# Predictions of a model fitted to DFT for known or invented materials (not calculations)

1. NaBr(100) (Fm-3m) grown on TiN(100) (Fm-3m): ML-r2SCAN+rVV10 (remark: this method failed a lab check) work of separation 0.43 J/m²
2. P-3m1 SrZn2As2(10-11) on I41/amd Mo2N(001): ML-r2SCAN+rVV10 (remark: this method failed a lab check) work of separation 1.61 J/m²